Surrogate-model predictions

ML-estimated r2SCAN+rVV10 gives PdSb2 (100) [Pa-3] on Fe3Si (100) [Fm-3m] a W_sep of 2.7 J m-2.

ML-estimated r2SCAN+rVV10 predicts that Rh (111) on top of CaTiO3 (100) (remark: this method failed a lab check: a work of adhesion's change between two substrates) has a W_sep of 1.2 J m-2.

ML-estimated r2SCAN+rVV10 gives Im-3m W(111) on R-3m NaYS2(0001) (remark: this method failed a lab check: work of separation) a W_sep of 0.8 J m-2.

ML-estimated r2SCAN+rVV10 predicts that BP (110) [F-43m] on DyNiSb (110) [F-43m] has a W_sep of 2 J m-2.

ML-estimated r2SCAN+rVV10 predicts that Pnma Ni3B(001) on Pm-3m YbIn(100) has a W_sep of 3.2 J m-2.

ML-estimated r2SCAN+rVV10 gives Sr3SnO (100) [Pm-3m] on WN (10-10) [P-6m2] a W_sep of 1.9 J m-2.

ML-estimated r2SCAN+rVV10 gives Pt (111) [Fm-3m] on FeAs2 (101) [Pnnm] (remark: this method failed a lab check: work of separation) a W_sep of 3.1 J m-2.

ML-estimated r2SCAN+rVV10 predicts that CrB4 (001) [Pnnm] on PtF4 (100) [Fdd2] (remark: this method failed a lab check: work of separation) has a W_sep of 2.8 J m-2.

ML-estimated r2SCAN+rVV10 predicts that In (001) [I4/mmm] on La (100) [Fm-3m] has a W_sep of 2 J m-2.

ML-estimated r2SCAN+rVV10 predicts that TaN (10-10) [P-6m2] on K2S3 (010) [Cmc21] (remark: this method failed a lab check: work of separation) has a W_sep of 0.6 J m-2.

ML-estimated r2SCAN+rVV10 predicts that Pt2Si (101) [I4/mmm] on Ba2SnO4 (001) [I4/mmm] (remark: this method failed a lab check: work of separation) has a W_sep of 0.8 J m-2.

ML-estimated r2SCAN+rVV10 predicts that Sb2Se3 (100) [Pnma] on CoCr2O4 (110) [Fd-3m] has a W_sep of 0.9 J m-2.

ML-estimated r2SCAN+rVV10 gives TaB (001) [Cmcm] on LiPd (10-10) [P-6m2] a W_sep of 3.8 J m-2.

ML-estimated r2SCAN+rVV10 predicts that TaRu (110) [P4/mmm] on Ni2In3 (01-11) [P-3m1] has a W_sep of 3 J m-2.

ML-estimated r2SCAN+rVV10 predicts that Rh (100) [Fm-3m] on Cs2HgO2 (001) [I4/mmm] (remark: this method failed a lab check: work of separation) has a W_sep of 0.6 J m-2.

ML-estimated r2SCAN+rVV10 predicts that Al (111) on top of KBr (001) (remark: this method failed a lab check: a work of adhesion's change between two substrates) has a W_sep of 0.3 J m-2.

ML-estimated r2SCAN+rVV10 gives Zr5Si3 (10-10) [P63/mcm] on WS2 (0001) [P63/mmc] (remark: this method failed a lab check: work of separation) a W_sep of 1.7 J m-2.

ML-estimated r2SCAN+rVV10 predicts that Ti3AlN (110) [Pm-3m] on TiB2 (10-11) [P6/mmm] has a W_sep of 4.5 J m-2.

ML-estimated r2SCAN+rVV10 predicts that Pd (100) [Fm-3m] on ZrN (100) [Fm-3m] has a W_sep of 3.4 J m-2.

ML-estimated r2SCAN+rVV10 predicts that Pb (111) on top of WSi2 (110) (remark: this method has passed no lab check, and failed one on pairs that react) has a W_sep of 1.5 J m-2.

ML-estimated r2SCAN+rVV10 gives TaB2 (10-11) [P6/mmm] on LaRu2 (110) [Fd-3m] a W_sep of 3.8 J m-2.

ML-estimated r2SCAN+rVV10 predicts that YB12 (111) [Fm-3m] on LaPt2 (111) [Fd-3m] has a W_sep of 4.4 J m-2.

ML-estimated r2SCAN+rVV10 predicts that Bi (0001) [R-3m] on FeNi3 (111) [Pm-3m] has a W_sep of 1.4 J m-2.

ML-estimated r2SCAN+rVV10 gives GdVO4 (110) [I41/amd] on K2PtS2 (001) [Immm] a W_sep of 0.4 J m-2.